ML-estimated electron work function of OTe1.98Ir0.02 at 300 K: 5.06 eV
ML-estimated C_11 of Pd₀.₁₅Au₀.₈₅ at 300 K: 190 gigapascals
ML-estimated volume per atom of TcErLiNaO₆ at 300 K: 12.3 Å^3
ML-estimated highest phonon frequency of Rb₂KIn₀.₉₉La₀.₀₁F₆ at 300 K: 63.1 meV